# A fitted model's guesses for real and hypothetical materials

| Formula | Space group | Theory | Result |
|---|---|---|---|
| Sc2SeTe2 | C2/m | ML-hybrid DFT (HSE06) | estimated band gap 0.7 eV |
| Rh3Zn5 | Cmmm | ML-DFT (r2SCAN) | ω_p 4.7 eV |